Predictions of a model fitted to DFT for known or invented materials (not first-principles results)

Calculations on NH$_4$Mo$_5$Se$_{10}$·2NH$_3$ (No. 6) with ML-r2SCAN+rVV10 yield a shear elastic modulus of 16 GPa.
Calculations on KV(PO$_4$)F (No. 33) with ML-r2SCAN+U yield a shear elastic modulus of 37 GPa.
With ML-DFT-r2SCAN, we obtain for Y$_2$Rh$_3$NiGe$_4$ (No. 8) a shear elastic modulus of 50 GPa.
With ML-r2SCAN+rVV10, we obtain for BaSrMnS$_3$ (No. 62) a shear elastic modulus of 28 GPa.
Calculations on Zr$_4$Ge$_3$Si (No. 25) with ML-DFT-r2SCAN yield a shear elastic modulus of 81 GPa.
With ML-DFT (LDA), we obtain for Ni$_{13}$B$_2$Pd$_{13}$O$_2$ (No. 187) a shear elastic modulus of 62 GPa.
Calculations on Ag$_2$BeSnS$_4$ (No. 31) with ML-r2SCAN+rVV10 yield a shear elastic modulus of 20 GPa.
Calculations on LaPrCr$_2$O$_6$ (No. 26) with ML-r2SCAN+rVV10 yield a shear elastic modulus of 102 GPa.
With ML-DFT-r2SCAN, we obtain for CaInIrO$_6$ (No. 149) a shear elastic modulus of 40 GPa.
Calculations on Ti$_2$Ta$_4$Ga$_3$C$_3$ (No. 107) with ML-DFT-r2SCAN yield a shear elastic modulus of 117 GPa.
Calculations on CaRu$_2$Si$_5$ (No. 71) with ML-DFT-r2SCAN yield a shear elastic modulus of 57 GPa.
Calculations on C$_4$H$_{14}$ClErO$_9$ (No. 15) with ML-r2SCAN+rVV10 yield a shear elastic modulus of 14 GPa.
Calculations on Ni4Ge2B (I4/mcm) with ML-DFT-r2SCAN yield a shear elastic modulus of 60 GPa.
With ML-DFT-r2SCAN, we obtain for Li$_2$NiFeAlTe$_5$ (No. 1) a shear elastic modulus of 11 GPa.
With ML-DFT-r2SCAN, we obtain for Ca$_5$Y$_5$MgIn$_6$Sn (No. 36) a shear elastic modulus of 28 GPa.
With ML-DFT-r2SCAN, we obtain for VFeRuSn (No. 216) a shear elastic modulus of 73 GPa.
With ML-DFT-r2SCAN, we obtain for Cs$_{12}$CaNbI$_{17}$Cl (No. 148) a shear elastic modulus of 4.7 GPa.
With ML-r2SCAN+rVV10, we obtain for RbNa$_2$TaP$_8$ (No. 126) a shear elastic modulus of 10 GPa.
Calculations on Ni$_{16}$MnHf$_{15}$O$_{48}$ (No. 146) with ML-r2SCAN+U yield a shear elastic modulus of 89 GPa.
Calculations on In$_2$CuSn$_3$Se$_2$O$_2$ (No. 8) with ML-DFT-r2SCAN yield a shear elastic modulus of 15 GPa.
With ML-DFT-r2SCAN, we obtain for Ba$_3$Pd$_4$As$_4$ (No. 47) a shear elastic modulus of 33 GPa.
Calculations on ScPtGe (Pnma) with ML-DFT-r2SCAN yield a shear elastic modulus of 61 GPa.
With ML-r2SCAN+D4, we obtain for LuBiCl$_6$ (No. 5) a shear elastic modulus of 5 GPa.
With ML-DFT-r2SCAN, we obtain for LaY$_6$Pt$_2$ (No. 189) a shear elastic modulus of 19 GPa.